Estimates from a network trained on simulations for known or invented materials:

We ran ML-r2SCAN meta-GGA on orthorhombic ZnBrF(100) surface (Pnma) and found that its ionization energy is 7.23 eV.